A fitted model's guesses for materials that may not exist (not simulated directly)

formula	space group	functional	electron density of states mass [m_e]
Ba₂AcSbO₆	R3̄	ML-r²SCAN	0.43
Ga₂CuHgO₅	C222	ML-r²SCAN	0.49
Sr₅Zn₂Te₂SO₈	P3̄	ML-r²SCAN	0.92
Ba₅Se₄O	Immm	ML-r2SCAN+rVV10	0.87
C₂₂H₂₄N₂O₈	P1̄	ML-r2SCAN+rVV10	6.5
Sr2SbBr	I41/amd	ML-r2SCAN+rVV10	0.66
Ge₉H₁₄Cl₂OTi	P2₁	ML-r2SCAN+rVV10	8.5
Cr₉Ni₂Sn₄O₂₄	Cmcm	ML-r2SCAN+U	5.5
C24H26Cl2CoN4O16	P-1	ML-r2SCAN+rVV10	6.9
Ba2OBr2	Ibam	ML-r2SCAN+rVV10	0.51
Nb₂AlGaO₆	P4mm	ML-r²SCAN	3.9
ErCu(TeO₃)₂Cl	P2₁/c	ML-r²SCAN	15.2